{"formula": "Ta3LaO6", "sg": "P6322", "xc": "ML-r2SCAN", "predicted band gap [eV]": 1.73}